A fitted model's guesses for known or invented materials (not first-principles results)

Q: What does ML-DD-r2SCANH with spin-orbit coupling give for Ca2SiO4 [Pnma]?
A: The excess of the least direct gap over the band gap by DD-r2SCANH is 0.023 eV.

Task: estimate the ML-r2SCAN result for Ba$_{3}$Sc(AlO$_{3}$)$_{3}$ [R$\bar{3}$] (T = 300 K).
Answer: frequency below which heat is carried (50%) 47.0 cm-1

Task: estimate the ML-r2SCAN result for a neutral vacancy on the O sublattice (VO) in Sr$_{3}$Ga$_{3}$Ge$_{2}$TaO$_{14}$ [P321].
Answer: change of the net moment by a vacancy -0.001 μB

Task: estimate the ML-r2SCAN result for Ti$_{4}$AgAl$_{3}$ [I4/mmm].
Answer: states at Fermi level 0.491 per eV per atom

Q: What does ML-r2SCAN give for Ba$_{2}$TeO$_{5}$ [C2/c] (T = 300 K)?
A: The tunnelling percent of conductivity is 19.4.

Q: What does ML-r2SCAN+U give for Y$_{2}$V$_{2}$Se$_{7}$ [P$\bar{1}$]?
A: The predicted least direct gap slope with log volume is 0.80 eV.

Q: What does ML-r2SCAN give for TaNbMn4 [Cmmm]?
A: The interband ε2 (1.5 eV) is 34.4.

Task: estimate the ML-r2SCAN shifted to the HSE06 gap result for Sr$_{3}$Al$_{2}$(SeO$_{3}$)$_{6}$ [R$\bar{3}$c].
Answer: birefringence at 589 nm 0.120